Machine-learning estimates for possibly hypothetical materials (not calculations).

Within ML-r²SCAN+rVV10, a-Si$_{19.1}$W$_{9.2}$Zr$_{5.8}$O$_{42.8}$N$_{23.1}$ (remark: a learned potential made the glass) is found to have an energy of formation from the elements of -2.16 eV per atom.

a-Si:H (48 at.% H, density 1.704 g/cm³) was studied in ML-r²SCAN+rVV10 (remark: a learned potential made the glass), where its energy of formation from the elements equals 0.16 eV per atom.

Within ML-r²SCAN+rVV10, amorphous Zn-doped SiO$_2$ (19 cation % Zn) (remark: a learned potential made the glass) is found to have an energy of formation from the elements of -2.76 eV per atom.

amorphous tantalum-silicon-tellurium-selenium (34 at.% Ta, 11 at.% Si, 47 at.% Te and 8 at.% Se) was studied in ML-r²SCAN+rVV10 (remark: a learned potential made the glass), where its energy of formation from the elements equals -0.29 eV per atom.

Within ML-r²SCAN+rVV10, amorphous As36Al17Te47 (remark: a learned potential made the glass) is found to have an energy of formation from the elements of -0.10 eV per atom.

amorphous iron-tantalum-cobalt-boron alloy (44 at.% Fe, 15 at.% Ta, 11 at.% Co and 30 at.% B) was studied in ML-r2SCAN meta-GGA (remark: a learned potential made the glass), where its energy of formation from the elements equals -0.06 eV per atom.

Within ML-r²SCAN+rVV10, a-Al-Sr-Hf-O (cation ratio Al:Sr:Hf = 71:24:5) (remark: a learned potential made the glass) is found to have an energy of formation from the elements of -3.30 eV per atom.

Within ML-r²SCAN+rVV10, a-Al$_{29.2}$Y$_{8.3}$B$_{4.2}$O$_{49.5}$N$_{8.7}$ (remark: a learned potential made the glass) is found to have an energy of formation from the elements of -2.98 eV per atom.